monoclinic thorium tritelluride (space group P21/m, No. 11); ML-r2SCAN+rVV10; B_0 24.9 GPa